{"compound": "tetragonal Mo₃B₂(100)/orthorhombic CaNb₂O₄(011) interface", "method": "ML-r2SCAN+rVV10 with HSE06 band edges", "remark": "this method failed a lab check", "hole barrier [eV]": 0.34}
{"compound": "Pd₄RhMg₅", "space_group": "#123", "method": "ML-r2SCAN", "rms Fermi velocity [×10⁵ m/s]": 7.67}
{"compound": "In₂Zn₃Ir₄", "space_group": "#166", "method": "ML-r2SCAN+rVV10", "cohesive energy [eV/atom]": 4.61}
{"compound": "antifluorite K₂S(111)/tetragonal BaAl₂Te₄(100) interface", "method": "ML-r2SCAN+rVV10 with HSE06 band edges", "conduction offset (film less substrate) [eV]": 2.39}
{"compound": "TlYIn2Br6", "space_group": "R3", "method": "ML-r2SCAN+rVV10", "predicted least direct gap with spin-orbit coupling [eV]": 3.07}
{"compound": "IrSrBa₃", "space_group": "#9", "method": "ML-r2SCAN", "Young's modulus [GPa]": 16.9}
{"compound": "Pt₃Os₄Sc₁₁Lu₆", "space_group": "#225", "method": "ML-r2SCAN", "interband ε2 (0.5 eV)": 70}
{"compound": "ordered Mg₂VSi₀.₅Ge₁.₅P₃O₁₆", "space_group": "#157", "method": "ML-r2SCAN", "predicted least direct gap slope with log volume [eV]": -2.19}